Q: What does ML-r2SCAN+rVV10 give for SrCoOSe (space group P6₃mc, no. 186)?
A: The estimated VBM–CBM gap is 1.33 eV.

Task: estimate the ML-DFT-r2SCAN result for BaAlSn2Au7 (space group P-4m2).
Answer: estimated VBM–CBM gap 0.00 eV

Task: estimate the ML-r2SCAN+rVV10 result for Lu₂HgSiO₆ (space group P1̄, no. 2).
Answer: estimated VBM–CBM gap 2.68 eV

Q: What does ML-r2SCAN+U give for Sr₃Ni₂PtO₉ (space group P2₁, no. 4)?
A: The estimated VBM–CBM gap is 0.82 eV.

Task: estimate the ML-DFT-r2SCAN result for RbSc₃O₅ (space group Pnma, no. 62).
Answer: estimated VBM–CBM gap 4.35 eV

Q: What does ML-DFT-r2SCAN give for La₆ZrN₇ (space group Fm3̄, no. 202)?
A: The estimated VBM–CBM gap is 0.00 eV.

Q: What does ML-DFT-r2SCAN give for NiInPaS₃ (space group Cmcm, no. 63)?
A: The estimated VBM–CBM gap is 0.52 eV.

Task: estimate the ML-r2SCAN+rVV10 result for MgPu₂Te₄ (space group Pm, no. 6).
Answer: estimated VBM–CBM gap 0.13 eV

Q: What does ML-DFT-r2SCAN give for LaPtInAl₂ (space group F4̄3m, no. 216)?
A: The estimated VBM–CBM gap is 0.00 eV.

Task: estimate the ML-DFT-r2SCAN result for Nb₃Rh₂N (space group P4₁32, no. 213).
Answer: estimated VBM–CBM gap 0.00 eV

Q: What does ML-r2SCAN+rVV10 give for U2FePo2IrPb (space group P4/mmm)?
A: The estimated VBM–CBM gap is 0.00 eV.

Task: estimate the ML-r2SCAN+rVV10 result for NaTlBeF₄ (space group P2₁/m, no. 11).
Answer: estimated VBM–CBM gap 5.13 eV